Formula & Space group & System & Theory & Remark & Charge-state transition level (0/-) referenced to the VBM [eV] \\
\hline
Ca$_{6}$Sb$_{2}$AsP & P2$_{1}$/c & Li$_\text{Ca}$ & ML-r2SCAN+rVV10 with HSE06 band edges & further charges may be stable & 0.27 \\
MgGe$_{2}$O$_{5}$ & P$\bar{1}$ & Cl$_\text{O}$ & ML-HSE06 & further charges may be stable & 4.37 \\
Ag$_{2}$GeS$_{3}$ & Cmc2$_{1}$ & Sb$_\text{Ge}$ & ML-r2SCAN with HSE06 band edges & further charges may be stable & 0.98 \\
calcium wolframate & I4$_{1}$/a & Nb$_\text{W}$ & ML-r2SCAN with HSE06 band edges & further charges may be stable & 1.42 \\
MgInF$_{5}$ & C2/c & Mg$_\text{In}$ & ML-HSE06 & further charges may be stable & 1.81 \\
ordered Mg$_{0.8}$Cd$_{0.2}$Se & I$\bar{4}$m2 & V$_\text{Se}$ & ML-DD-RSH-CAM & further charges may be stable & 3.82 \\
Ag$_{3}$AlGa$_{2}$Se$_{6}$ & P6$_{3}$mc & V$_\text{Ga}$ & ML-HSE06 & further charges may be stable & 0.27 \\
SiS2 & I-42d & F on S's site & ML-DD-RSH-CAM & further charges may be stable & 3.39 \\